Crystal & Method & Remark & Mass density ρm [g/cm3] \\
\hline
glassy ZnO-WO3-SiO2 (33 mol% WO3 and 27 mol% SiO2, balance ZnO) & ML-r²SCAN+rVV10 & a learned potential made the glass & 4.87 \\